Estimated by a model fitted to DFT

crystal & system & functional & energy barrier for diffusion (excluding formation) [eV] \\
\hline
HfO2 & Y on interstitial sites in charge state +3, polar orthorhombic & estimated r2SCAN & 2.48 \\